Formula; Symmetry; Case; Functional; Result
titanium dioxide (TiO2); Pbca, No. 61; (210)-oriented surface; an ML model of the study of adsorption in HSE06+D4 (starting from r2SCAN's structures); HSE06-D4 adsorption energy of CO -0.39 eV
magnesium carbonate (MgCO3); Pnma, No. 62; (100)-oriented surface; an ML model of the study of adsorption in HSE06 (starting from r2SCAN's structures); OH adsorption energy (HSE06) 2.29 eV
TiY; Fm-3m, No. 225; (100)-oriented surface; an ML model of the study of adsorption in HSE06+D4 (starting from r2SCAN's structures); HSE06-D4 adsorption energy of CO -3.87 eV
BiMgO5Ta; P2_1/c, No. 14; (112)-oriented surface; an ML model of the study of adsorption in HSE06 (starting from r2SCAN's structures); F adsorption energy (HSE06) 0.92 eV